Neural-network predictions for possibly hypothetical materials.

ML-r2SCAN+rVV10 run on C3H7ClN8 [P-1] finished: shear elastic modulus = 6.8 GPa
ML-r2SCAN+U run on YbNbO3 [P21] finished: shear elastic modulus = 71 GPa
ML-r2SCAN meta-GGA run on Ni9ScY2 [R-3m] finished: shear elastic modulus = 63 GPa
ML-r2SCAN meta-GGA run on CaLa2GeS2 [P-3m1] finished: shear elastic modulus = 37.4 GPa